These calculated values have been blurred a little, so none is exact

compound  space group  system  theory  remark  result
wurtzite GaN  P63mc  C on Ga's site next to Ge on Ga's site  approximate HSE06  at or just beyond a band edge in HSE06  charge-state transition level (+/0) referenced to the VBM 2.64 eV
hafnium dioxide  Pca2₁  carbon–tantalum complex (C_O–Ta_Hf)  approximate HSE06  some electrons of C_O–Ta_Hf(-7) may be the host's own; C_O–Ta_Hf(-7) may not be converged; some electrons of Ta_Hf(-5) may be the host's own; Ta_Hf(-5) may not be converged  binding energy of the complex ((C_O–Ta_Hf)′′′′′′′ from C_O′′ + Ta_Hf′′′′′, positive = bound) -0.94 eV
2H-tungsten diselenide  -  phosphorus–tantalum complex (P_Se–Ta_W)  approximate HSE06  -  charge-state transition level (0/−) referenced to the VBM 0.21 eV
bixbyite indium sesquioxide  -  tin–tin complex (Sn_In–Sn_In)  approximate HSE06  -  binding energy of the complex ((Sn_In–Sn_In)•• from Sn_In• + Sn_In•, positive = bound) -0.47 eV